Estimates, from a fitted model

Columns: ML-estimated dielectric constant; ML-estimated highest optical phonon frequency [cm⁻¹]; ML-estimated incompressibility [GPa]
F3Ni, 6.1, 580, 38
K2CaP4O12, 5.7, 1200, 37